# ML estimates for possibly hypothetical materials (not calculations)

With ML-r²SCAN, we obtain for Mo4Pt5Zn (space group P4/mmm) an elastic constant (C13) of 177 GPa.

With ML-r²SCAN, we obtain for ScURu2C8 (space group Ibam) an elastic constant (C13) of 107 GPa.

With ML-r²SCAN, we obtain for NbCu5Sn2 (space group P-62m) an elastic constant (C13) of 94 GPa.

Calculations on Ce3Ni4Ge2 (space group R-3) with ML-r²SCAN yield an elastic constant (C13) of 68 GPa.

Calculations on LaIrAl11 (space group C2/m) with ML-r²SCAN yield an elastic constant (C13) of 69 GPa.

Calculations on Ga7PdPt14Rh2 (space group Pm) with ML-r²SCAN yield an elastic constant (C13) of 174 GPa.

Calculations on NbRuP2 (space group P-6m2) with ML-r²SCAN yield an elastic constant (C13) of 155 GPa.

Calculations on Al2BiRhO6 (space group P2_1/c) with ML-r²SCAN yield an elastic constant (C13) of 116 GPa.

With ML-r²SCAN, we obtain for Mg4RuIrSn2 (space group P-6m2) an elastic constant (C13) of 48 GPa.

With ML-r²SCAN, we obtain for NiAg2Au6 (space group C2/m) an elastic constant (C13) of 122 GPa.

With ML-r²SCAN, we obtain for PaTa3AlPt26 (space group Pm) an elastic constant (C13) of 203 GPa.

Calculations on Y6Ta6Si3N5 (space group P-31m) with ML-r²SCAN yield an elastic constant (C13) of 100 GPa.

Calculations on SiMnRhAs2 (space group I-4m2) with ML-r²SCAN yield an elastic constant (C13) of 76 GPa.

With ML-r²SCAN, we obtain for RhMgAg (space group P-62m) an elastic constant (C13) of 93 GPa.

Calculations on K3LiIrO4 (space group C2/c) with ML-r²SCAN yield an elastic constant (C13) of 30 GPa.

With ML-r²SCAN, we obtain for Ge6Mg5Sn (space group Cmmm) an elastic constant (C13) of 48 GPa.